Note: every value here is a machine-learned estimate of the named method's result; none was calculated or measured. Some random noise has been added.

The ML-r2SCAN dopant segregation energy for Li (bcc) on Ge(111) with an extra Au atom between lattice sites at the interface (remark: an idealized interface) is -3.32 eV.
ML-r2SCAN predicts the best-site segregation energy for a single As atom replacing Si at the interface between Yb₃Ge₅ and Si(111) (remark: an idealized interface) to be about -1.1 eV.
Density functional theory with ML-r2SCAN puts the segregation energy (best interface site versus semiconductor bulk, negative values favour pile-up) for an interstitial Cr atom at the junction of Ir (fcc) and Si(110) (remark: an idealized interface) at about -1.8 eV.
Checked the ML-r2SCAN interface segregation energy for the a-HfSiO₄/Si(001) heterointerface hosting one Pd atom in an interstitial position (remark: an idealized interface; a learned potential made the glass) and got -0.17 eV.
Estimated bulk-to-interface segregation energy for the Sb_Si substitutional defect at the interface that Si(110) forms with Be (remark: an idealized interface) (ML-r2SCAN): about -0.4 eV.
The ML-r2SCAN number for the interface segregation energy of the H_i defect located at the Si(001)/a-Al₀.₆Ti₀.₄O₁.₇ boundary (remark: an idealized interface; a learned potential made the glass) is about -0.85 eV.
Our ML-r2SCAN estimate of the segregation energy (negative when the best interface site is more stable than a site inside the semiconductor) for the HfN (rock salt)/Si(110) heterointerface hosting the As-on-Si substitution (remark: an idealized interface) is about -1.2 eV.
The minimum segregation energy (interface minus semiconductor interior, at the most favourable site) for the Pb/Si(110) interface with one Co atom in an interstitial position (remark: an idealized interface), according to ML-r2SCAN, is -1.4 eV.
Within ML-r2SCAN, the segregation energy (best interface site versus semiconductor bulk, negative values favour pile-up) for S on the Si sublattice at the junction of Ca and Si(110) (remark: an idealized interface) comes to -2.4 eV.
Density functional theory with ML-r2SCAN puts the segregation energy (energy change on moving the dopant from inside the semiconductor to its most stable interface site) for In on a host lattice site in the interfacial region of Nb/Ge(001) (remark: an idealized interface) at -1.3 eV.
ML-r2SCAN predicts the segregation energy for an interstitial Ru atom sitting between the LaGa₂ (relaxed from COD 8101139) film and the Si(110) surface (remark: an idealized interface) to be -1.8 eV.
What does ML-r2SCAN give for the segregation energy (minimum dopant energy over interface sites minus its energy within the semiconductor) of Te at a site normally held by Ge at the interface of VSi₂ (CrSi2 type) on Ge(111) (remark: an idealized interface)? -1.63 eV.
